At the ML-r²SCAN level, silver hexafluoroantimonate (space group P4₂/mcm, tetragonal) shows a valence-band hole effective mass of 5.0 m₀. At the ML-r²SCAN level, NaMgCuH4 (space group P21/m) shows a valence-band hole effective mass of 1.35 m₀. According to ML-r2SCAN+rVV10, AlNbMoO7 (space group P-3m1) has a valence-band hole effective mass of 3.4 m₀. At the ML-r2SCAN, averaged at 300 K, over all directions level, Na₄Sb₃AsN₈ (space group P1, triclinic) shows an avg. mh* of 3.22 m₀. At the ML-r²SCAN level, RbLuBaF₆ (space group P2₁/m, monoclinic) shows a valence-band hole effective mass of 14.4 m₀. At the ML-r²SCAN level, praseodymium orthotantalate (space group C2/c, monoclinic) shows a valence-band hole effective mass of 2.21 m₀. According to ML-r2SCAN+rVV10, averaged at 300 K, RbMgBO3 (space group P213) has an avg. mh* of 9.0 m₀. According to ML-r²SCAN, CeY₂Nb₃O₁₂ (space group C2/c, monoclinic) has a valence-band hole effective mass of 48 m₀. According to ML-r2SCAN, averaged at 300 K, over all directions, Na₈ZrSn₃W₄O₂₄ (space group R3m, rhombohedral) has an avg. mh* of 3.22 m₀. At the ML-r2SCAN+rVV10 level, Rb₃FeTe₃ (space group P2₁/c, monoclinic) shows a valence-band hole effective mass of 6.3 m₀. At the ML-r²SCAN level, MgNi₃Mo₄S₁₂O₄ (space group P1̄, triclinic) shows a valence-band hole effective mass of 3.4 m₀. According to ML-HSE06 with spin-orbit coupling where it matters, averaged at 300 K, over all directions, HgBa3Se4 (space group P-43m) has an avg. mh* at the HSE06 level of 1.36 m₀.